Estimates, from a fitted model

ML-estimated lattice constant a [ångströms]
rhombohedral Na4P2Be (R-3m, no. 166) 4.92
Dy2Pt2O7 (Fd-3m) 10.0
cubic Tb2Ta0.8Al0.2Ga6 (Fm-3m, no. 225) 8.1
tetragonal Pd5HgSe0.25S0.75 (P4/mmm, no. 123) 4.12
TbGdO3 (P63cm) 7.9
AgMnTeO6 (P312) 5.01
Ta4C5 (I4/m) 6.6
tetragonal GaCu (P4/mmm, no. 123) 3.67
Ho2.92RhMg2.08 (F-43m) 11.1
hexagonal SrGaP (P63/mmc, no. 194) 4.12
hexagonal Sr3WN3 (P63/m, no. 176) 9.4
tetragonal TbGe5P (P4/mmm, no. 123) 4.89
Al1.13Co1.87O4 (Fd-3m) 8.2
hexagonal Ce2Ni2I (P-6m2, no. 187) 4.52
Zr0.95V0.05B2 (P6/mmm) 3.19
hexagonal YMn5CrSn6 (P6/mmm, no. 191) 5.67